Estimates for ideal, clean interfaces

{"compound": "trigonal PtS₂(0001)/vacancy-ordered double perovskite Cs₂ZrCl₆(111) stack", "method": "ML-r2SCAN+rVV10", "work of separation W_sep [J/m^2]": 0.27}
{"compound": "trigonal Ag₂F(101̄0)/orthorhombic YGe(001) stack", "method": "ML-r2SCAN+rVV10", "work of separation W_sep [J/m^2]": 2.71}
{"compound": "P-3m1 Sc2C(0001) on Pm-3m Ti3AlC(100)", "method": "ML-r2SCAN+rVV10", "work of separation W_sep [J/m^2]": 3}
{"compound": "hcp Tl(101̄1)/monoclinic Ni₅Ge₃(110) stack", "method": "ML-r2SCAN+rVV10", "work of separation W_sep [J/m^2]": 1.68}
{"compound": "δ-NbN(100)/α-Ti₃AlC₂(0001) stack", "method": "ML-r2SCAN+rVV10", "work of separation W_sep [J/m^2]": 3.61}
{"compound": "L12 ThRh₃(111)/cubic Fe₃O₄(111) stack", "method": "ML-r2SCAN+rVV10", "work of separation W_sep [J/m^2]": 4.13}
{"compound": "Mg(0001) on Y-ended YB2(11−21) (aluminium diboride structure)", "method": "ML-r2SCAN+rVV10", "remark": "this method has passed no lab check, and failed one on pairs that react", "work of separation W_sep [J/m^2]": 1.27}
{"compound": "cubic ZrB₁₂(100)/cementite-type Cr₃C(011) stack", "method": "ML-r2SCAN+rVV10", "work of separation W_sep [J/m^2]": 5.11}
{"compound": "Ag(111) on Si-ended Ti3SiC2(0001) (312 MAX structure)", "method": "ML-r2SCAN+rVV10", "remark": "this method has passed no lab check, and failed one on pairs that react", "work of separation W_sep [J/m^2]": 2.19}
{"compound": "hexagonal PtSn(101̄0)/tetragonal CoSn₂(101) stack", "method": "ML-r2SCAN+rVV10", "work of separation W_sep [J/m^2]": 1.5}
{"compound": "P-3m1 Nd2O2S(0001) on Fmmm Rb2P3(111)", "method": "ML-r2SCAN+rVV10", "work of separation W_sep [J/m^2]": 0.42}
{"compound": "tetragonal Ta₂Se(001)/orthorhombic FeP₂(101) stack", "method": "ML-r2SCAN+rVV10", "remark": "this method failed a lab check: work of separation", "work of separation W_sep [J/m^2]": 0.58}
{"compound": "monoclinic Ni₃Sn₄(100)/hexagonal MnAs(101̄0) stack", "method": "ML-r2SCAN+rVV10", "work of separation W_sep [J/m^2]": 2.07}
{"compound": "cubic Ba₃SnO(100)/C15 YRh₂(110) stack", "method": "ML-r2SCAN+rVV10", "work of separation W_sep [J/m^2]": 2.32}
{"compound": "Pb(001)/rutile-type SnO₂(101) interface", "method": "ML-r2SCAN+rVV10", "remark": "this method failed a lab check: a work of adhesion's change between two substrates", "work of separation W_sep [J/m^2]": 1.02}
{"compound": "hexagonal Zr₅Ge₃(101̄0)/hexagonal NbAu₂(101̄1) stack", "method": "ML-r2SCAN+rVV10", "work of separation W_sep [J/m^2]": 3.76}
{"compound": "I4/mmm Mn2Au(001) on P-1 HfZrO4(001) [baddeleyite (001)]", "method": "ML-r2SCAN+rVV10", "remark": "this method failed a lab check: work of separation", "work of separation W_sep [J/m^2]": 1.78}
{"compound": "orthorhombic HfTe₅(010)/L21 Co₂FeAl(111) stack", "method": "ML-r2SCAN+rVV10", "work of separation W_sep [J/m^2]": 1.76}
{"compound": "hexagonal Tm(101̄0)/TiO₂(112) [I4₁/amd] stack", "method": "ML-r2SCAN+rVV10", "remark": "this method failed a lab check: work of separation", "work of separation W_sep [J/m^2]": 3.11}
{"compound": "antifluorite Be₂C(111)/cubic Li₂Te(111) stack", "method": "ML-r2SCAN+rVV10", "work of separation W_sep [J/m^2]": 0.34}
{"compound": "P6222 NbSi2(0001) on R-3m Sr3V2O8(0001)", "method": "ML-r2SCAN+rVV10", "remark": "this method failed a lab check: work of separation", "work of separation W_sep [J/m^2]": 0.93}
{"compound": "hexagonal MgB₂(101̄0)/NaTl-type LiGa(110) stack", "method": "ML-r2SCAN+rVV10", "work of separation W_sep [J/m^2]": 2.4}
{"compound": "cubic BaMoO₃(100)/rhombohedral RbLuO₂(0001) stack", "method": "ML-r2SCAN+rVV10", "remark": "this method failed a lab check: work of separation", "work of separation W_sep [J/m^2]": 0.42}
{"compound": "Cmcm TaB(111) on Pm-3m Ba3SnO(100)", "method": "ML-r2SCAN+rVV10", "work of separation W_sep [J/m^2]": 1.72}
{"compound": "tetragonal Ta₄N₅(001)/cubic RuGe(100) stack", "method": "ML-r2SCAN+rVV10", "remark": "this method failed a lab check: work of separation", "work of separation W_sep [J/m^2]": 2.54}
{"compound": "cubic SrTl(110)/orthorhombic LaGaO₃(100) stack", "method": "ML-r2SCAN+rVV10", "remark": "this method failed a lab check: work of separation", "work of separation W_sep [J/m^2]": 1.59}
{"compound": "Rh(111)/Ta-terminated TaN(101̄2) (tungsten carbide type) interface", "method": "ML-r2SCAN+rVV10", "remark": "this method has passed no lab check, and failed one on pairs that react", "work of separation W_sep [J/m^2]": 5.22}
{"compound": "Pb(001)/C(001) (diamond type) interface", "method": "ML-r2SCAN+rVV10", "remark": "this method failed its lab check", "work of separation W_sep [J/m^2]": 1.25}
{"compound": "P-62m Pt2Ge(10-10) on I4/mmm NbGa3(101)", "method": "ML-r2SCAN+rVV10", "work of separation W_sep [J/m^2]": 3.4}
{"compound": "tetragonal CrO₂(101)/L21 Co₂MnAl(111) stack", "method": "ML-r2SCAN+rVV10", "work of separation W_sep [J/m^2]": 3.55}
{"compound": "Cu(001)/Si-terminated A15-type Mo₃Si(110) interface", "method": "ML-r2SCAN+rVV10", "remark": "this method has passed no lab check, and failed one on pairs that react", "work of separation W_sep [J/m^2]": 3.42}
{"compound": "Fm-3m Ir(111) on P21212 Pd7Se4(010)", "method": "ML-r2SCAN+rVV10", "work of separation W_sep [J/m^2]": 2.82}